Estimates, from a fitted model

For each compound: ML-estimated band gap [eV]; ML-estimated hardness [GPa]; ML-estimated shear modulus μ [GPa]
SrZnSiSe₄ 3.21, 2.60, 20.7
LiNb0.47Ta0.53O3 4.03, 7.9, 75
Ge₀.₈Si₀.₂Se₂ 2.24, 2.39, 13.4
LiMgP₀.₇₁V₀.₂₉O₄ 3.68, 6.8, 58
Ga₀.₈In₀.₂Nb₄S₈ 0.12, 5.4, 43.3
CaCN₁.₈₈O₀.₁₂ 4.90, 3.63, 21.7
Al0.03CuGa0.97Se2 1.71, 3.45, 29.7
Cs₂.₉K₀.₁S₄ 2.24, 0.88, 7.3
SrCuS0.3Se0.7F 2.75, 2.35, 34.5
Sr₂ZnAg₂(SN)₂ 1.50, 3.11, 39.5
PdWCl₂O₉ 2.43, 2.25, 12.8
LiGeO6 4.37, 2.80, 25.4
WS₆PbSe 1.53, 1.37, 13.6
Sc₄GaBiO₉ 3.63, 8.8, 65
W2SeS3 1.95, 5.9, 42.2
CsCeZnSe₃ 2.41, 1.55, 12.8